Neural-network predictions for real and hypothetical materials (not simulated directly).

[ML-r2SCAN with HSE06 band edges] TiNiGa on SiGe(110) (remark: this method failed a lab check): n-type barrier height = 0.5 eV
[ML-HSE06] orthorhombic dicadmium stannate, (110)-oriented surface, from the bulk band edges: IP = 6.7 eV
[ML-RPBE] Ga5Mn4Nb (P-3m1), (01-11)-oriented surface: hydrogen adsorption energy calculated with the RPBE functional = -0.3 eV
[ML-r2SCAN+rVV10] Ce (001) deposited on scheelite-type HfGeO4 (112) (remark: this method failed a lab check): W_sep = 2.8 J m⁻²
[ML-r2SCAN+rVV10 with HSE06 band edges] AgK2Sb (Cmcm), Sr atom occupying a K lattice site, growth conditions giving the lowest defect formation energy (remark: further charges may be stable): formation energy with the Fermi level at midgap = 0.4 eV
[ML-r2SCAN+rVV10] amorphous (La2O3)0.19(SiO2)0.333(ZrO2)0.298(HfO2)0.179 (remark: a learned potential made the glass): energy of formation = -3.5 eV per atom
[ML-r2SCAN+U] Mn5Ca3Sr3GeO18 (P3): estimated band gap = 1.6 eV
[ML-r2SCAN+rVV10] BSeCl (Pnma), (100)-oriented surface: surface formation energy = 0.1 J m⁻²
[ML-HSE06 on a learned potential's paths] Cu2CdGeS4 (I-42m), Cu migration by the vacancy mechanism, charge: 1, path: the easiest: activation energy for migration = 1.1 eV
[ML-r2SCAN+rVV10] bilayer TaOsSe4 (remark: this method failed a lab check): work of separation W_sep = 0.36 J m⁻²
[ML-r²SCAN] Al2BN (P3m1): estimated band gap = 0.0 eV
[ML-r2SCAN+rVV10] UMgBa2Se6 (C2/m): hole eff. mass = 1.2 m_0
[ML-HSE06] Li2MnF6 (P1): electronic part of the relative permittivity (εel) = 2.4
[ML-r2SCAN+rVV10] Pd3Ca2Sr2 (C2/m), (20-1)-oriented surface: work function = 2.6 eV
[ML-r2SCAN with HSE06 band edges] GaAlAs2 (P-4m2), Sb on Ga's site, in the growth that favours it most (remark: further charges may be stable): formation energy with the Fermi level at midgap = 1.5 eV
[ML-r²SCAN] CoCr4MnSiB4P5 (P-1): G-modulus = 152 GPa